Output of a DFT surrogate for real and hypothetical materials (not calculations).

Calculations on Al2Si2O7 (#162) with ML-HSE06 hybrid DFT yield an electronic permittivity of 2.71. With ML-r2SCAN meta-GGA, we obtain for the arsenic–cobalt anti-site defect pair in ordered CoAs0.5P0.5 (#122) (charge: 0) an energy to exchange two nearby atoms of 3.48 eV.